KZr16Ta8Tl7Se48 (space group P-31m, no. 162) was studied in ML-r2SCAN meta-GGA, where its bulk modulus equals 23.2 GPa. Within ML-r2SCAN meta-GGA, Ba4Mg5Zr2Si6Pt4 (space group P2/m, no. 10) is found to have a plasma frequency of 2.47 eV. Within ML-HSE06 on a learned potential's paths, Zn vacancy migration in ordered ZnGe0.5Si0.5P2 (space group I-4, no. 82) (ion charge: 2, path: the easiest) is found to have a migration barrier of 1.51 eV. K3MnWBr4F5 (space group P21/c) was studied in ML-r2SCAN+U, where its mean electron mass equals 20.2 m_e. Within ML-r2SCAN+rVV10, bilayer CoPS3 (remark: this method failed a lab check) is found to have a work of separation of 0.294 J/m². Fm-3m LiBr(110) on R-3c NdAlO3(10-14) was studied in ML-r2SCAN+rVV10 (remark: this method failed a lab check), where its work of separation equals 1.15 J/m². Within ML-r2SCAN+rVV10, La3AgSnS7 (space group P63, no. 173) is found to have an energy of formation of -1.78 eV/atom. The (100) surface of Ca2InGa2Te10PtPb2 (space group I4/mmm) was studied in ML-r2SCAN+rVV10, where its surface energy equals 0.38 J/m2.